Task: estimate the ML-r2SCAN with HSE06 band edges result for an YZn3/AlGaN2(000-1) stack (remark: this method failed a lab check).
Answer: electron barrier 1.96 eV

Q: What does ML-r2SCAN with HSE06 band edges give for MnPt3 on Si(111) (remark: this method failed a lab check)?
A: The electron barrier is 0.68 eV.

Q: What does ML-r2SCAN with HSE06 band edges give for a Ti2Ga3/diamond(111) stack (remark: this method failed a lab check)?
A: The electron barrier is 3.95 eV.

Q: What does ML-r2SCAN with HSE06 band edges give for Fe3Pt on InAlAs2(001) (remark: this method failed a lab check)?
A: The electron barrier is 0.60 eV.

Q: What does ML-r2SCAN with HSE06 band edges give for a Zr3In/zinc telluride (110) stack (remark: this method failed a lab check)?
A: The electron barrier is 0.90 eV.

Q: What does ML-r2SCAN with HSE06 band edges give for a NbPd3/germanium(110) stack (remark: this method failed a lab check)?
A: The electron barrier is 0.55 eV.

Task: estimate the ML-r2SCAN with HSE06 band edges result for an ErPt2/boron arsenide (110) stack (remark: this method failed a lab check; 4f levels left out).
Answer: electron barrier 1.52 eV

Task: estimate the ML-r2SCAN with HSE06 band edges result for YCu2 on InAlAs2(001) (remark: this method failed a lab check).
Answer: electron barrier 0.21 eV

Q: What does ML-r2SCAN with HSE06 band edges give for YRh5 on SiGe(001) (remark: this method failed a lab check)?
A: The electron barrier is 0.69 eV.

Q: What does ML-r2SCAN with HSE06 band edges give for a barium/gallium nitride (0001) stack (remark: this method failed a lab check)?
A: The electron barrier is 0.23 eV.

Q: What does ML-r2SCAN with HSE06 band edges give for V3Ge on AlN(0001) (remark: this method failed a lab check)?
A: The electron barrier is 2.20 eV.

Q: What does ML-r2SCAN with HSE06 band edges give for PdTe on SiGe(001) (remark: this method failed a lab check)?
A: The electron barrier is 0.80 eV.

Q: What does ML-r2SCAN with HSE06 band edges give for a vanadium disilicide/4H-SiC(000-1) stack (remark: this method failed a lab check)?
A: The electron barrier is 1.56 eV.

Task: estimate the ML-r2SCAN with HSE06 band edges result for a ZrGa2/diamond(001) stack (remark: this method failed a lab check).
Answer: electron barrier 3.93 eV

Q: What does ML-r2SCAN with HSE06 band edges give for a RhGa/AlGaN2(000-1) stack (remark: this method failed a lab check)?
A: The electron barrier is 2.26 eV.

Task: estimate the ML-r2SCAN with HSE06 band edges result for YTe on GaAs(001) (remark: this method failed a lab check).
Answer: electron barrier 0.51 eV